ML-r2SCAN+rVV10 with HSE06 band edges gives the TiN (100)/monolayer PtSe2 junction (remark: this method failed a lab check) a φBn of 0.49 eV.
ML-r2SCAN+rVV10 with HSE06 band edges predicts that the Ag (100)/monolayer PbI2 junction (remark: this method failed a lab check) has a φBn of -0.25 eV.
ML-r2SCAN+rVV10 with HSE06 band edges predicts that the Ru (10-11)/monolayer α-In2Se3 (tetrahedral In down) junction (remark: this method failed a lab check) has a φBn of 0.25 eV.
ML-r2SCAN+rVV10 with HSE06 band edges gives the Sn (100)/monolayer antimonene junction (remark: this method failed a lab check) a φBn of 0.74 eV.
ML-r2SCAN+rVV10 with HSE06 band edges predicts that monolayer BiOCl on graphite (remark: this method failed a lab check) has a φBn of -0.01 eV.
ML-r2SCAN+rVV10 with HSE06 band edges gives monolayer ZrS2 on NbC(100) (remark: this method failed a lab check) a φBn of 0.31 eV.
ML-r2SCAN+rVV10 with HSE06 band edges gives monolayer WSSe (S side down) on Au(110) (remark: this method failed a lab check) a φBn of 0.48 eV.
ML-r2SCAN+rVV10 with HSE06 band edges predicts that the RuO2 (110)/monolayer MoSe2 junction (remark: this method failed a lab check) has a φBn of 1.40 eV.
ML-r2SCAN+rVV10 with HSE06 band edges gives the WSi2 (110)/monolayer ZrS3 junction (remark: this method failed a lab check) a φBn of 0.10 eV.
ML-r2SCAN+rVV10 with HSE06 band edges predicts that the NiSi2 (111)/monolayer PdSe2 junction (remark: this method failed a lab check) has a φBn of 0.98 eV.
ML-r2SCAN+rVV10 with HSE06 band edges predicts that the Y (0001)/monolayer SnSe junction (remark: this method failed a lab check) has a φBn of 0.71 eV.
ML-r2SCAN+rVV10 with HSE06 band edges gives the Sc (10-10)/monolayer HfS2 junction (remark: this method failed a lab check) a φBn of 0.46 eV.